Estimates, from a fitted model

For each compound: ML-estimated heat conductivity [W/(cm K)]; ML-estimated melting point [K]; ML-estimated indentation hardness [GPa]; ML-estimated average atomic volume [Å³ per atom]; ML-estimated bulk modulus K [gigapascals]
Ho2ZnTe4 is 0.012, 1500, 2.22, 31.6, 41.1
hexagonal Y5Ge0.7Sb2.3 (#193) is 0.016, 2200, 4.46, 26.8, 68
Cs3Au2Cl3I6 is 0.0039, 650, 0.69, 39.0, 12.8
Sc0.94Yb0.06BO3 is 0.15, 2000, 7.8, 10.26, 168
Cs2GeSe3 is 0.0062, 900, 1.00, 37.7, 13.9
cubic ZnIrBi (#216) is 0.10, 1200, 2.98, 20.1, 120
Cd2Sn is 0.38, 520, 1.13, 25.5, 45.9
LiBeBi is 0.08, 1000, 3.57, 18.60, 47.7
CaBiF5 is 0.010, 1100, 2.03, 13.68, 59
Sr2Sb2S5 is 0.011, 1100, 1.19, 26.1, 34.9
Li12Sb4S13 is 0.012, 930, 1.50, 20.1, 26.9
Ba4Ti2.4Pt0.6O10 is 0.015, 1900, 6.4, 14.84, 104
Ba0.43Ni0.57S is 0.014, 1500, 2.35, 21.0, 47.8
CaSr2Sn2 is 0.011, 1400, 2.05, 34.4, 34.4
LiCdBi is 0.025, 720, 1.36, 25.6, 39.4
LuAlS0.3O2.7 is 0.049, 2200, 11.3, 11.55, 182
LaFeTe3 is 0.009, 1300, 1.99, 27.6, 50
Nd3Al5O12 is 0.08, 2100, 15.1, 11.36, 177
Sm3Al5O12 is 0.08, 2200, 15.3, 11.13, 181
KPrHf2O6 is 0.033, 2500, 10.0, 13.77, 160
Ce2Hf2O7 is 0.029, 2700, 11.6, 13.72, 176
Br3N is 0.013, 250, 0.56, 29.6, 8.0
SrBe2P2 is 0.079, 1900, 7.1, 17.25, 76
Pb5Se2O11 is 0.011, 1100, 1.90, 16.83, 42.0